Estimates for ideal, clean interfaces

[surrogate r2SCAN+rVV10] Ni(001) on LaGaO3(010) (orthorhombic perovskite structure) (remark: this method failed a lab check: a work of adhesion's change between two substrates): W_sep = 2.42 J/m^2
[surrogate r2SCAN+rVV10] film of Sr(10-10) [P63/mmc] on Al2O3(0001) [R-3c] (remark: this method failed a lab check: work of separation): W_sep = 1.86 J/m^2
[surrogate r2SCAN+rVV10] film of ScGe2(010) [Cmcm] on CuMnAs(100) [P4/nmm]: W_sep = 2.21 J/m^2
[surrogate r2SCAN+rVV10] film of NbAs2(001) [C2/m] on LiC(101) [Immm] (remark: this method failed a lab check: work of separation): W_sep = 1.34 J/m^2
[surrogate r2SCAN+rVV10] film of Ir3Si(001) [I4/mcm] on Pt3Ge2(101) [Pnma]: W_sep = 3.39 J/m^2
[surrogate r2SCAN+rVV10] film of Mo(110) [Im-3m] on TlInSe2(100) [I4/mcm] (remark: this method failed a lab check: work of separation): W_sep = 2.06 J/m^2
[surrogate r2SCAN+rVV10] I4/mmm VNi3(001) on P63mc CdS(11-20) (remark: this method failed a lab check: work of separation): W_sep = 2.33 J/m^2
[surrogate r2SCAN+rVV10] film of Cu2SnTe3(121) [Imm2] on Hf(10-11) [P63/mmc]: W_sep = 2.67 J/m^2